Estimates, from a fitted model

# ML-estimated band gap [electron-volts]; ML-estimated zero-frequency dielectric constant; ML-estimated thermal conductivity [W/(m K)]
Al₀.₀₅Ga₁.₉₅Se₃: 2.25 10.4 1.67
Ca₂FeSbO₆: 2.28 20.1 4.18
Pb₃Ta₂S₈: 1.29 55 0.88
NaSr₀.₀₃Bi₀.₉₇Te₂: 0.33 48.6 0.61
CsSc₃Cd₄As₃P₃: 0.84 23.3 1.81
SrCuOF (P4/nmm, No. 129): 2.85 14.0 2.17
CsHoTe4 (P4/nbm): 0.97 12.3 0.78
RbSbS₂O₈: 4.62 11.9 1.49
Ba₈Fe₂MoO₁₄ (C2/m, No. 12): 1.81 23.8 1.58
FeSbSe (P2₁/c, No. 14): 0.24 33.1 6.0
Ag₃Hg₂Al₃Te₈: 1.25 12.4 0.65
Pt₂NI₅ (P2₁/c, No. 14): 1.27 8.5 1.51
K3Nb9(TeSe8)4: 1.01 16.5 1.00
Cd0.77Zn0.23Se: 1.83 9.5 3.30
Na₅Mn₆NbS₆O₂₃: 3.28 9.2 1.87
In2CaPbSe6: 1.46 24.8 0.62
SmKTeS: 2.63 11.8 1.89
Cr₃Te₂Cl₅: 1.39 8.1 1.73
LaB₀.₃Sc₀.₇O₃: 5.53 23.3 2.65
CsSrCd₃As₃: 0.66 17.7 1.11
Na₂In₂SnS₆: 2.65 9.7 1.35
SnTe₀.₁₅S₀.₈₅: 0.92 53 0.72
TlSn6Br14: 3.05 26.9 0.451
ZnLa₂Sc₂O₇: 5.05 27.5 2.47
KAlSe2: 3.54 7.9 1.59
LaP₅O₁₄: 7.78 6.3 2.91
Er₂Be₅As₄S₁₈: 2.43 9.8 1.55
ScSeClO3: 4.69 8.8 2.69
ZrHg₃Te₀.₀₁Se₁.₉₉Cl₆: 2.79 16.4 0.419
MgO₆Sc₂W: 1.64 16.2 5.2
Ti0.95Fe0.05O2: 3.07 55 6.3
LaNi₆ClO₇: 3.07 10.9 3.89